ML-r2SCAN+rVV10 shifted to the HSE06 gap gives CH5FO4AsSc (P212121) a long-wavelength birefringence of 0.032.
ML-r2SCAN+rVV10 predicts that Cl15 Nb5 S3 Se2 (Pc) (at a temperature of 300 K) has a heat-capacity-weighted anharmonic phonon linewidth as a percentage of frequency of 1.97.
ML-r²SCAN predicts that Ba3Th3Mg4Au14 (P4/m) has a bulk modulus of elasticity of 75 GPa.
ML-r²SCAN predicts that Cr1 V5 W4 (P4/mmm) has a crystallographic density Dx of 12.2 g/cm^3.